Approximate values: calculated results with some random noise added.

According to approximate r2SCAN, the E_rel (lowest found at r = 5.06 Å, q = 0, zero at the nearest pair) for Cl on S's site next to Nb on W's site in 2H-WS2 (P63/mmc) equals 0.20 eV.
With approximate r2SCAN, the E_rel (lowest found at r = 4.04 Å, q = -1, zero at the nearest pair) for the Si_{Hf}–N_{O} pair in HfSiO4 (I41/amd) is 0.80 eV.
This section concerns C on Ga's site next to F on N's site in wurtzite GaN (P63mc), whose E_rel (lowest found at r = 3.23 Å, q = +3, zero at the nearest pair) in approximate r2SCAN is about 1.9 eV.
Estimated E_rel (lowest found at r = 4.54 Å, q = -2, zero at the nearest pair) for the Ti_{Hf}–Ca_{Hf} pair in monoclinic HfO2 (P21/c) (approximate r2SCAN): about 0.31 eV.
Next is Al on Hf's site next to Ba on Hf's site in monoclinic HfO2 (P21/c), where approximate r2SCAN puts the E_rel (lowest found at r = 4.54 Å, q = -3, zero at the nearest pair) at about 0.80 eV.
Modelling Mg on Si's site next to S on C's site in 4H-SiC (P63mc) with approximate r2SCAN, one finds that the E_rel (lowest found at r = 3.15 Å, q = 0, zero at the nearest pair) is about 0.49 eV.
Result for the Ta_{Mo}–F_{S} pair in 2H-MoS2, approximate r2SCAN level, E_rel (lowest found at r = 5.08 Å, q = 0, zero at the nearest pair): 0.6 eV.
This section concerns the Ge_{Al}–C_{N} pair in w-AlN, whose E_rel (lowest found at r = 3.64 Å, q = 0, zero at the nearest pair) in approximate r2SCAN is 1.0 eV.
Turning to the B_{Ge}–B_{Ge} pair in diamond-cubic Ge (Fd-3m), the approximate r2SCAN E_rel (lowest found at r = 5.68 Å, q = -2, zero at the nearest pair) amounts to -0.36 eV.
The approximate r2SCAN value of the E_rel (lowest found at r = 4.34 Å, q = +2, zero at the nearest pair) for the W_{In}–N_{O} pair in bixbyite In2O3 (Ia-3) is 0.94 eV.
The table lists the approximate r2SCAN E_rel (lowest found at r = 4.81 Å, q = 0, zero at the nearest pair) for Sr on Zr's site next to a vacancy of O in monoclinic ZrO2 (P21/c) as 0.75 eV.
Modelling the N_{O}–La_{Hf} pair in HfSiO4 (I41/amd) with approximate r2SCAN, one finds that the E_rel (lowest found at r = 4.89 Å, q = -2, zero at the nearest pair) is -0.24 eV.
